Predictions of a model fitted to DFT for known or invented materials (not first-principles results):

Calculations on CsKSrBr4 in I4mm with ML-r2SCAN+rVV10 yield a hole mass of 3.16 m_e.